Estimated by a model fitted to DFT

Calculations on one Cu atom in an interstitial position and substitutional S on the Si site side by side in silicon with estimated HSE06 yield a neutral binding energy of 1.14 eV.
With ML-estimated HSE06, we obtain for Ta occupying one Hf site paired with Ti on the Hf sublattice at nearest-neighbour distance in monoclinic HfO2 an association energy for Ta_Hf(0) + Ti_Hf(-1) → Ta_Hf–Ti_Hf(-1) of 0.12 eV.